Surrogate-model predictions

Compound, Symmetry, Case, Method, "Pairing energy (Li_Hf (q = +1) + P_Hf (q = +1) -> (Li_Hf–P_Hf) (q = +2), energy released on pairing) [eV]"
monoclinic HfO2, P21/c, Li on Hf's site next to P on Hf's site, surrogate hybrid DFT (HSE06), 0.83